Estimates, from a fitted model

Columns: ML-estimated Vickers hardness [GPa]; ML-estimated bulk modulus [GPa]; ML-estimated room-temperature thermal conductivity [W m⁻¹ K⁻¹]; ML-estimated melting temperature [K]; ML-estimated formation enthalpy [eV/atom]
SiO3B = 15.4 90 16 1114 -2.8
Hf0.2472Ti4.6968Ge2.824Al0.232 = 9.2 130 5.6 2023 -0.68
RbPr2AgSe4 = 1.82 42 1.1 1424 -1.7
Ca2ZnO3 = 5.6 110 3.9 1937 -2.8
Yb2Ga10Ag3 = 3.56 75 25 886 -0.32
Gd2S = 2.41 63 5.2 1923 -1.5
AlLiS6Ta2 = 4.34 64 1.5 1403 -1.3
C0.96Pt0.015Ni0.029AsS0.1992Se0.7968 = 1.73 11 2.6 537 0.50